Machine-learning estimates, not calculations

We ran ML-estimated HSE06 on a complex of rhenium substituting for silicon and the carbon vacancy in 4H-SiC and found that its defect-pair binding energy for Re_Si(-1) + v_C(0) → Re_Si–v_C(-1) is 4 eV.